Surrogate-model predictions for known or invented materials (not calculations)

monoclinic TiPSe8 (space group C2/c), (010) surface; ML-r2SCAN+rVV10; estimated gap at face: 0.88 eV
KMgAs (space group P63/mmc), (11-22) surface; ML-r2SCAN+rVV10; estimated gap at face: 1.23 eV